Estimates, from a fitted model

# ML-estimated formation energy [eV per atom]; ML-estimated highest phonon frequency [cm⁻¹]; ML-estimated thermal conductivity [W/(m K)]; ML-estimated melting temperature T_m [K]
TcHgCl5 | -0.9, 404, 0.75, 563
ZrLa$_2$ | -0.04, 141, 9, 1275
Ni$_2$AsI (space group R-3m) | -0.28, 289, 15, 1136
SrN$_3$ (space group Pm-3m) | -0.29, 2230, 2.9, 934
TiGaSn$_2$ | -0.33, 256, 21, 1073
Cu$_4$Ga$_6$O$_{13}$ | -1.8, 722, 5.3, 1658
SrIn$_{1.4}$Cu$_{0.6}$ | -0.38, 170, 21, 1026
Cs2NaTbCl6 | -2.5, 273, 0.73, 1085
Mg4Y3 | -0.13, 247, 13, 1130
Sn$_3$Os | -0.06, 208, 10, 1371
MnPt4 | -0.28, 200, 40, 1813
La5Sb9TeO29 | -2.3, 742, 2.9, 1650
K$_2$HfCl$_6$ | -2.3, 330, 1.1, 1015
DySbBr$_6$ | -1.3, 215, 0.47, 667
PbFe$_{0.1}$P$_{0.9}$O$_3$ | -2.1, 1151, 1.5, 1206
CaH$_2$S$_2$ | -1.1, 2894, 7.1, 847